Estimates for ideal, clean interfaces

At the surrogate r2SCAN+rVV10 level, Pnma NiSi(001) on Fm-3m La(100) shows an interfacial work of separation of 3.17 J/m2.

According to surrogate r2SCAN+rVV10, Al-terminated Ti₃AlC₂(0001) covered by La(001) (remark: this method has passed no lab check, and failed one on pairs that react) has an interfacial work of separation of 2.22 J/m2.

At the surrogate r2SCAN+rVV10 level, Ru₂Si(001) [Pnma] covered by BaNbO₃(100) [Pm3̄m] shows an interfacial work of separation of 2.69 J/m2.

According to surrogate r2SCAN+rVV10, P6/mmm LaZn5(11-21) on Im-3m Ta(110) has an interfacial work of separation of 3.14 J/m2.